Surrogate-model predictions

Q: What does ML-predicted HSE06 give for the O_C-S_Si associate in β-silicon carbide?
A: The pairing energy (O_C^• + S_Si^• → (O_C–S_Si)^••, positive if bound) is 2.1 eV.

Task: estimate the ML-estimated HSE06 result for B on Al's site next to Mg on Al's site in alpha-Al2O3 (space group R-3c).
Answer: pairing energy (Fermi energy at mid-gap, positive if bound) 0.21 eV

Task: estimate the ML-predicted HSE06 result for the In_Sn-La_Sn associate in rutile tin dioxide (space group P42/mnm, #136).
Answer: pairing energy (Fermi energy at mid-gap, positive if bound) -0.31 eV

Q: What does estimated HSE06 give for the B_In-Be_Ga associate in CuAu-I ordered In0.5Ga0.5As (an ordered alloy)?
A: The pairing energy (B_In^× + Be_Ga′ → (B_In–Be_Ga)′, positive if bound) is -0.11 eV.

Q: What does surrogate HSE06 give for the N_C-Na_i associate in cubic diamond (carbon)?
A: The pairing energy (neutral pair from neutral constituents, positive if bound) is 3.41 eV.

Q: What does ML-HSE06 give for the Be_Zr-Ti_Zr associate in monoclinic zirconia (space group P21/c, #14)?
A: The pairing energy (Fermi energy at the conduction band edge, positive if bound) is -0.27 eV.

Q: What does estimated HSE06 give for the Na_Cu-Li_i associate in cubic cuprous oxide (space group Pn-3m, #224)?
A: The pairing energy (Na_Cu^× + Li_i^• → (Na_Cu–Li_i)^•, positive if bound) is 0.14 eV.

Q: What does surrogate HSE06 give for Be on Hf's site next to Mg on Hf's site in HfZrO4 (space group Pc) (an ordered alloy)?
A: The pairing energy (Be_Hf^• + Mg_Hf^× → (Be_Hf–Mg_Hf)^•, positive if bound) is 1.78 eV.

Task: estimate the estimated HSE06 result for the S_Si-Cu_i associate in silicon.
Answer: pairing energy (S_Si^× + Cu_i^× → (S_Si–Cu_i)^×, positive if bound) 1.14 eV

Q: What does surrogate HSE06 give for the B_Ge-Sb_Ge associate in germanium?
A: The pairing energy (neutral pair from neutral constituents, positive if bound) is 1.09 eV.

Q: What does ML-HSE06 give for the P_Hf-Sc_Hf associate in ferroelectric orthorhombic hafnium oxide?
A: The pairing energy (P_Hf′ + Sc_Hf′ → (P_Hf–Sc_Hf)′′, positive if bound) is 0.05 eV.

Task: estimate the ML-estimated HSE06 result for the F_N-P_Ga associate in gallium nitride.
Answer: pairing energy (Fermi energy at mid-gap, positive if bound) -1.08 eV